crystal	space group	system	method	remark	E_form (E_F at midgap) [eV]
InAl2P3	Cc	interstitial Li, in the growth that favours it most	ML-r2SCAN with HSE06 band edges	further charges may be stable	0.36